Output of a DFT surrogate for known or invented materials

| Crystal | Symmetry | Case | Functional | Lattice thermal conductivity at a grain size of 100 nm [W m⁻¹ K⁻¹] |
|---|---|---|---|---|
| monoclinic Zr₂Si₂GeO₁₀ | Pm | 300 K | ML-r²SCAN | 5 |
| orthorhombic MgNi₆Sn₃AtO₁₃ | Pmmn | 300 K | ML-r2SCAN+U+rVV10 | 5 |
| Li3AlCr2O6(AsO4)2 | P-1 | at 300 K | ML-r²SCAN | 1.7 |
| monoclinic PtHfS₃ (platinum hafnium sulfide) | C2/m | 300 K | ML-r2SCAN+rVV10 | 6 |